Output of a DFT surrogate for possibly hypothetical materials (not simulated directly):

Q: What does ML-r²SCAN+rVV10 with HSE06 band edges give for ML MoTe2 on a Cu3Au(111) electrode (remark: this method failed a lab check)?
A: The n-type Schottky barrier is 0.5 eV.

Task: estimate the ML-r²SCAN+rVV10 with HSE06 band edges result for ML SnSe2 on a Ru(10-10) electrode (remark: this method failed a lab check).
Answer: n-type Schottky barrier 0.4 eV

Task: estimate the ML-r²SCAN+rVV10 with HSE06 band edges result for monolayer ZrSe2 on W(110) (remark: this method failed a lab check).
Answer: n-type Schottky barrier 0.4 eV

Task: estimate the ML-r²SCAN+rVV10 with HSE06 band edges result for ML PtTe2 on a ZrSiTe electrode (remark: this method failed a lab check).
Answer: n-type Schottky barrier 0.9 eV

Q: What does ML-r²SCAN+rVV10 with HSE06 band edges give for ML SnS2 on a Cd(10-10) electrode (remark: this method failed a lab check)?
A: The n-type Schottky barrier is 0.1 eV.

Q: What does ML-r²SCAN+rVV10 with HSE06 band edges give for monolayer SnSe on HfTe2 (remark: this method failed a lab check)?
A: The n-type Schottky barrier is 1.4 eV.

Task: estimate the ML-r²SCAN+rVV10 with HSE06 band edges result for ML BiOI on a Tl(10-10) electrode (remark: this method failed a lab check).
Answer: n-type Schottky barrier -0.5 eV

Q: What does ML-r²SCAN+rVV10 with HSE06 band edges give for ML PtTe2 on a Rh(111) electrode (remark: this method failed a lab check)?
A: The n-type Schottky barrier is 1.1 eV.

Q: What does ML-r²SCAN+rVV10 with HSE06 band edges give for ML ZrSe2 on a Zn(10-10) electrode (remark: this method failed a lab check)?
A: The n-type Schottky barrier is 0.3 eV.

Task: estimate the ML-r²SCAN+rVV10 with HSE06 band edges result for monolayer MoTe2 on CoSi2(111) (remark: this method failed a lab check).
Answer: n-type Schottky barrier 1.1 eV

Q: What does ML-r²SCAN+rVV10 with HSE06 band edges give for ML Sb2Te3 on a Td-MoTe2 electrode (remark: this method failed a lab check)?
A: The n-type Schottky barrier is 0.3 eV.

Q: What does ML-r²SCAN+rVV10 with HSE06 band edges give for ML GeS on a Ti(10-10) electrode (remark: this method failed a lab check)?
A: The n-type Schottky barrier is 1.1 eV.

Q: What does ML-r²SCAN+rVV10 with HSE06 band edges give for ML SnO on a HfTe2 electrode (remark: this method failed a lab check)?
A: The n-type Schottky barrier is 2.6 eV.

Q: What does ML-r²SCAN+rVV10 with HSE06 band edges give for monolayer MoTe2 on Ag(100) (remark: this method failed a lab check)?
A: The n-type Schottky barrier is 0.5 eV.

Q: What does ML-r²SCAN+rVV10 with HSE06 band edges give for ML SnS2 on a graphite electrode (remark: this method failed a lab check)?
A: The n-type Schottky barrier is 0.2 eV.

Q: What does ML-r²SCAN+rVV10 with HSE06 band edges give for monolayer ZrNCl on As(0001) (remark: this method failed a lab check)?
A: The n-type Schottky barrier is 0.2 eV.

Q: What does ML-r²SCAN+rVV10 with HSE06 band edges give for ML MoSSe (S side down) on a VN(100) electrode (remark: this method failed a lab check)?
A: The n-type Schottky barrier is 0.2 eV.

Q: What does ML-r²SCAN+rVV10 with HSE06 band edges give for ML WSi2N4 on a VSe2 electrode (remark: this method failed a lab check)?
A: The n-type Schottky barrier is 2.2 eV.

Q: What does ML-r²SCAN+rVV10 with HSE06 band edges give for monolayer PtSe2 on Sn(101) (remark: this method failed a lab check)?
A: The n-type Schottky barrier is 0.7 eV.

Task: estimate the ML-r²SCAN+rVV10 with HSE06 band edges result for monolayer PtSe2 on Td-MoTe2 (remark: this method failed a lab check).
Answer: n-type Schottky barrier 0.8 eV

Task: estimate the ML-r²SCAN+rVV10 with HSE06 band edges result for ML GaS on a Cu3Au(111) electrode (remark: this method failed a lab check).
Answer: n-type Schottky barrier 0.6 eV

Q: What does ML-r²SCAN+rVV10 with HSE06 band edges give for ML TiS3 on a NiSi2(110) electrode (remark: this method failed a lab check)?
A: The n-type Schottky barrier is 0.2 eV.

Task: estimate the ML-r²SCAN+rVV10 with HSE06 band edges result for ML MoSSe (S side down) on a Pb(100) electrode (remark: this method failed a lab check).
Answer: n-type Schottky barrier 0.3 eV

Q: What does ML-r²SCAN+rVV10 with HSE06 band edges give for ML WSSe (Se side down) on a NbSe2 electrode (remark: this method failed a lab check)?
A: The n-type Schottky barrier is 2.0 eV.

Q: What does ML-r²SCAN+rVV10 with HSE06 band edges give for ML PtTe2 on a NiTe2 electrode (remark: this method failed a lab check)?
A: The n-type Schottky barrier is 0.6 eV.

Q: What does ML-r²SCAN+rVV10 with HSE06 band edges give for ML PdSe2 on an In(101) electrode (remark: this method failed a lab check)?
A: The n-type Schottky barrier is 0.6 eV.

Q: What does ML-r²SCAN+rVV10 with HSE06 band edges give for ML ZrSe2 on a VSe2 electrode (remark: this method failed a lab check)?
A: The n-type Schottky barrier is 0.4 eV.

Q: What does ML-r²SCAN+rVV10 with HSE06 band edges give for ML SnSe on an Os(0001) electrode (remark: this method failed a lab check)?
A: The n-type Schottky barrier is 0.7 eV.

Task: estimate the ML-r²SCAN+rVV10 with HSE06 band edges result for ML ZrSe2 on a TiTe2 electrode (remark: this method failed a lab check).
Answer: n-type Schottky barrier 0.3 eV

Q: What does ML-r²SCAN+rVV10 with HSE06 band edges give for monolayer WS2 on Mo(110) (remark: this method failed a lab check)?
A: The n-type Schottky barrier is 0.8 eV.

Q: What does ML-r²SCAN+rVV10 with HSE06 band edges give for ML TiS3 on a Ru(10-11) electrode (remark: this method failed a lab check)?
A: The n-type Schottky barrier is 0.0 eV.

Q: What does ML-r²SCAN+rVV10 with HSE06 band edges give for ML WSSe (Se side down) on a Ti3C2Cl2 electrode (remark: this method failed a lab check)?
A: The n-type Schottky barrier is 1.3 eV.